# Properties predicted by machine learning for materials that may not exist (not first-principles results)

1. hexagonal Ti (titanium) (P6_3/mmc), dilute Hf solute: ML-r2SCAN meta-GGA heat of solution from its element 0.19 eV
2. Ba2(PO4)I (Pbcm): ML-r²SCAN+rVV10 hole mass 1.67 m_e
3. trigonal Bi2Ge2S5 (0001) surface (P-3m1): ML-RPBE adsorption energy of H by RPBE 1.05 eV
4. rhombohedral rubidium manganese oxide (Rb3Mn2O8) (R-3m), (01-12)-oriented surface: ML-r2SCAN meta-GGA work function 4.50 eV
5. SrxPb1−xSnO3 (x = 0.5)–LaxY1−xLuO3 (x = 0.5) heterointerface on a (001) SrHf0.25Ti0.75O3 substrate: an ML model of a dielectric-dependent hybrid+SOC (remark: this method failed a lab check) hole barrier from the first layer into the second -0.10 eV
6. film of Cd(0001) on MoC(10−10): ML-r²SCAN+rVV10 (remark: this method failed a lab check) work of separation 1.70 J/m²
7. Mn5Sc2S8 (I-4m2), Sc vacancy: ML-r²SCAN+rVV10 with HSE06 band edges (remark: further charges may be stable) transition level above valence band (0/-1) 1.05 eV
8. β-(AlxGa1−x)2O3 (x = 0.625)–β-(AlxGa1−x)2O3 (x = 0.375) heterointerface on a (−201) β-AlGaO3 substrate: an ML model of a dielectric-dependent hybrid+SOC (remark: this method failed a lab check) electron barrier from the first layer into the second -0.48 eV
9. CdS0.375Se0.5625Te0.0625–MgSe1−xTex (x = 0.5625) heterointerface on a (001) InP substrate: ML-HSE06+SOC (remark: this method failed a lab check) hole barrier from the first layer into the second -0.18 eV
10. trigonal Ba3MgSi2O8 (P-3): ML-r²SCAN+U (remark: without LO-TO splitting) highest zone-center phonon frequency 981 cm⁻¹
11. monoclinic silver cadmium selenide (Ag2CdSe2) (C2/m), neutral vacancy on the Ag sublattice, Ag-rich growth conditions: ML-r2SCAN meta-GGA formation energy 0.47 eV
12. monoclinic Zr13Sb6N3 (C2/m): ML-r2SCAN meta-GGA (remark: without LO-TO splitting) highest zone-center phonon frequency 516 cm⁻¹
13. K2HgI3Br (Ama2), (012) surface: ML-r²SCAN+rVV10 surface energy 0.18 J/m²
14. orthorhombic BaLaInO4 (barium lanthanum indate) (P2_12_12_1), (120)-oriented surface: an ML model of the study of adsorption in HSE06 (starting from r²SCAN+rVV10's structures) adsorption energy of S by HSE06 -0.35 eV
15. a-TeTiON (28.8 at.% Te, 5.1 at.% Ti, 62.8 at.% O and 3.3 at.% N): ML-r2SCAN meta-GGA (remark: a learned potential made the glass) estimated gap with tail states 2.19 eV
16. orthorhombic Ba2Y(CO3)2F3 (Pbcn), In dopant on an Y site: ML-r²SCAN with HSE06 band edges (remark: further charges may be stable) transition level above valence band (0/-1) 5.04 eV
17. TmOI(001) [P4/nmm]/Bi2Te3(0001) [R-3m] interface: ML-r²SCAN+rVV10 (remark: this method failed a lab check) work of separation 0.22 J/m²
18. Cu2AuO3 (Fmm2), (100) surface: ML-r2SCAN meta-GGA work function 5.72 eV
19. TaFeB3 (Cmcm): ML-r2SCAN meta-GGA plasma frequency 3.19 eV
20. triclinic C13H14O4 (133) surface (P-1): ML-r2SCAN meta-GGA surface energy 0.08 J/m²
21. cubic Ag2SiF6 (silver hexafluorosilicate) (Fm-3m): ML-r2SCAN meta-GGA estimated band gap 3.19 eV
22. a-B-C (38 at.% C, balance B, 2.106 g/cc): ML-r²SCAN+rVV10 (remark: a learned potential made the glass) formation energy 0.35 eV/atom
23. Tc3Ni on amorphous ZrO2 with 4.5 O/nm² between them: ML-r2SCAN meta-GGA (remark: a learned potential made the glass; this method failed a lab check) effective work function 4.66 eV
24. triclinic Mg6Cd4Se5S5 (P-1): ML-r²SCAN+rVV10, without spin-orbit coupling, over all directions mean electron effective mass 0.230 electron masses